Q: What does ML-r²SCAN give for LiAc4AuO8 [Cmmm]?
A: The electron effective mass m* is 0.96 m₀.

Q: What does ML-r²SCAN give for Ca3In2O6 [R3m]?
A: The optical dielectric constant is 3.80.

Q: What does ML-r²SCAN give for BaCa2Au9 [P-1]?
A: The shear modulus G is 20.0 GPa.

Task: estimate the ML-r²SCAN result for Sr6CaY3Cd2 [I-4].
Answer: bulk resistivity at room temperature 106 micro-ohm cm

Q: What does ML-r2SCAN+rVV10 give for cubic ZrO2(111) on a tetragonal CuInSe2(103) substrate (remark: this method failed a lab check)?
A: The separation work is 0.65 J m⁻².

Q: What does ML-r²SCAN give for Co62Ni26Ta12 metallic glass (remark: a learned potential made the glass)?
A: The formation energy relative to the pure elements is 0.05 eV per atom.

Q: What does ML-r2SCAN, quasi-harmonic to first order give for YZr2Rh [Immm]?
A: The average linear CTE at 300 K (r2SCAN) is 8.4 ppm/°C.

Q: What does ML-r2SCAN+rVV10 with HSE06 band edges give for the phase III KNO3(11-20)/hexagonal WSe2(0001) heterojunction?
A: The valence band lineup (KNO3 measured from WSe2) is -2.63 eV.

Task: estimate the ML-r2SCAN with HSE06's shift result for a-Ag10Ge15Te40S35 (remark: a learned potential made the glass; this method failed a lab check).
Answer: estimated Tauc gap 0.66 eV

Q: What does ML-r2SCAN+rVV10 give for monolayer HfSe2 on Pt3Sn(111)?
A: The work per unit area to rigidly separate the interface is 0.82 J m⁻².

Task: estimate the ML-r2SCAN+rVV10 with HSE06 band edges result for TiSi2(001) [Fddd] on an orthorhombic Ag2BaSnSe4(010) substrate (remark: this method failed a lab check).
Answer: n-type barrier height 0.65 eV

Task: estimate the ML-r2SCAN+rVV10 result for a-Ge16Si8Sb76 (remark: a learned potential made the glass).
Answer: Young modulus 35.7 GPa

Task: estimate the ML-HSE06 result for LaIn2GaI6 [R3].
Answer: estimated electronic band gap 2.89 eV

Task: estimate the ML-r²SCAN result for Fr6Cs6Pd3RuF28 [Immm].
Answer: K0 21.7 GPa

Task: estimate the ML-r²SCAN result for MnIrIn(100) [Pnma].
Answer: WF 3.99 eV

Q: What does ML-r2SCAN+rVV10 with HSE06 band edges give for tetragonal WSi2(001) on a β-K2SO4(001) substrate (remark: this method failed a lab check)?
A: The n-type barrier height is 3.16 eV.

Task: estimate the ML-PBEsol result for Mg3FV3 [C2/m].
Answer: estimated electronic band gap 0.00 eV

Task: estimate the ML-r2SCAN+rVV10 result for the (013) surface of AsON [I212121].
Answer: VBM depth below vacuum 7.07 eV

Q: What does ML-r²SCAN give for the (11-20) surface of CdMg3O4 [P3m1]?
A: The VBM depth below vacuum is 5.46 eV.

Q: What does ML-r²SCAN give for Sc2Pd5Ge3 [Cmc21]?
A: The estimated electronic band gap is 0.00 eV.

Task: estimate the ML-r²SCAN result for HfScU2Ta4C8 [R3m].
Answer: K0 251 GPa

Task: estimate the ML-r2SCAN+rVV10 result for SrLiAl2Ge4As3 [I-42d].
Answer: estimated electronic band gap 0.31 eV

Task: estimate the ML-r²SCAN result for Fe20Si3B6 [Fm-3m].
Answer: intraband plasma energy at the r2SCAN level 2.74 eV

Q: What does ML-r2SCAN+rVV10 with HSE06 band edges give for the orthorhombic SrZrO3(001)/orthorhombic Ag2SeO4(011) heterojunction?
A: The valence band lineup (SrZrO3 measured from Ag2SeO4) is 0.15 eV.

Task: estimate the ML-r2SCAN+rVV10 result for monolayer WSe2 on Cu(110).
Answer: work per unit area to rigidly separate the interface 0.89 J m⁻²

Q: What does ML-r²SCAN give for Sc2MnAlZn2Ni2 [P-31m]?
A: The intraband plasma energy at the r2SCAN level is 3.29 eV.

Q: What does ML-r²SCAN give for K4ZnMo3O12(001) [P-1]?
A: The VBM depth below vacuum is 6.46 eV.

Q: What does ML-r²SCAN give for the (100) surface of La2O3 [Pnma]?
A: The VBM depth below vacuum is 5.49 eV.

Task: estimate the ML-HSE06 + SOC result for Al0.8125Ga0.1875As0.9375P0.0625/CdS0.8125Se0.0625Te0.125 on InP(001) (remark: this method failed a lab check).
Answer: valence band lineup (Al0.8125Ga0.1875As0.9375P0.0625 measured from CdS0.8125Se0.0625Te0.125) 0.68 eV

Q: What does ML-r²SCAN give for Be2Fe12NiGe3 [Pbca]?
A: The ωp is 3.49 eV.

Task: estimate the ML-HSE06 + SOC result for the junction between In0.5Ga0.5As0.3125Sb0.6875 and InGaAs (87.5% In), coherently strained to (001)-oriented GaSb (remark: this method failed a lab check).
Answer: valence band lineup (In0.5Ga0.5As0.3125Sb0.6875 measured from In0.875Ga0.125As) 0.46 eV

Task: estimate the ML-r²SCAN result for Na2PdCl4 [P4/ncc].
Answer: hole effective mass 5.2 m₀